compound & symmetry & theory & direct absorption onset at α = 10 μm⁻¹ [eV] \\
\hline
Rb$_2$InDyO$_6$ & Fm$\bar{3}$m, cubic & ML-r2SCAN shifted to the HSE06 gap & 3.6 \\
CaFeSb4O12 & P-1 & ML-r2SCAN+U shifted to the HSE06 gap & 4.7 \\
Na6Al2InGa3S12 & P-1 & ML-r2SCAN+rVV10 shifted to the HSE06 gap & 4.4 \\
RbAg$_3$RhS$_4$Br & I$\bar{4}$, tetragonal & ML-r2SCAN+rVV10 shifted to the HSE06 gap & 1.8 \\
C$_{14}$H$_{15}$ClN$_4$F & P$\bar{1}$, triclinic & ML-r2SCAN+rVV10 shifted to the HSE06 gap & 4.5 \\
Ag$_6$Pb$_9$S$_{10}$Cl$_{10}$ & P1, triclinic & ML-r2SCAN+rVV10 shifted to the HSE06 gap & 2.8 \\
AgLuO$_2$ & P4/nmm, tetragonal & ML-r2SCAN+rVV10 shifted to the HSE06 gap & 4.2 \\
CaY2O5 & Pbca & ML-r2SCAN shifted to the HSE06 gap & 6.4 \\
YScZrO5 & P21 & ML-r2SCAN shifted to the HSE06 gap & 6.3 \\
Li$_2$ErNpO$_6$ & Pm, monoclinic & ML-r2SCAN shifted to the HSE06 gap & 3.6 \\
C$_6$SbF$_{15}$ & R$\bar{3}$, rhombohedral & ML-r2SCAN+rVV10 shifted to the HSE06 gap & 6.3 \\
YMoO$_4$ & C2/c, monoclinic & ML-r2SCAN shifted to the HSE06 gap & 3.7 \\
Fr$_3$Cs$_2$H$_5$ & R32, rhombohedral & ML-r2SCAN+rVV10 shifted to the HSE06 gap & 3.8 \\
Ag$_5$CrF$_8$ & Pnnm, orthorhombic & ML-r2SCAN+rVV10 shifted to the HSE06 gap & 5.1 \\
Pb$_3$Cu$_8$ZnO$_8$ & P2/c, monoclinic & ML-r2SCAN+U shifted to the HSE06 gap & 2.7 \\
Ta4Rh5Sb5 & I-4 & ML-r2SCAN shifted to the HSE06 gap & 2.3 \\
CaTi$_2$SnO$_6$ & Amm2, orthorhombic & ML-r2SCAN shifted to the HSE06 gap & 3.9 \\
KZrHgPF$_{12}$ & P2, monoclinic & ML-r2SCAN shifted to the HSE06 gap & 6.7 \\
C$_9$H$_{13}$Cl$_2$ZnNS$_2$ & P$\bar{1}$, triclinic & ML-r2SCAN+rVV10 shifted to the HSE06 gap & 4.8 \\
Cs$_3$SF & R3, rhombohedral & ML-r2SCAN shifted to the HSE06 gap & 4.0 \\
BaCu$_2$(AsO$_4$)$_2$ & R$\bar{3}$, rhombohedral & ML-r2SCAN+U shifted to the HSE06 gap & 4.2 \\
PuO2(TeO3) & P21/m & ML-r2SCAN+rVV10 shifted to the HSE06 gap & 3.4 \\
Fr$_2$SrF$_4$ & I4/mmm, tetragonal & ML-r2SCAN shifted to the HSE06 gap+SOC & 8.1 \\
SrC$_5$N$_2$H$_5$Cl & P$\bar{1}$, triclinic & ML-r2SCAN+rVV10 shifted to the HSE06 gap & 4.6 \\
Rb2NaGaO3 & C2/m & ML-r2SCAN shifted to the HSE06 gap & 5.3 \\
MgScRhO4 & Imma & ML-r2SCAN shifted to the HSE06 gap & 4.3 \\
AlSb2Po2FCl4 & C2/c & ML-r2SCAN+rVV10 shifted to the HSE06 gap & 2.0 \\
Sr$_3$CoCu$_{12}$F$_{32}$ & P4$_2$22, tetragonal & ML-r2SCAN+U shifted to the HSE06 gap & 4.9 \\
LaHBr$_2$ & R3m, rhombohedral & ML-r2SCAN+rVV10 shifted to the HSE06 gap & 5.1 \\
Se2Al & P-3 & ML-r2SCAN+rVV10 shifted to the HSE06 gap & 2.9 \\
CaSn$_3$F$_{12}$ & I2$_1$2$_1$2$_1$, orthorhombic & ML-r2SCAN shifted to the HSE06 gap & 5.3 \\
La$_3$BiO$_4$Se$_3$ & Amm2, orthorhombic & ML-r2SCAN shifted to the HSE06 gap & 2.6 \\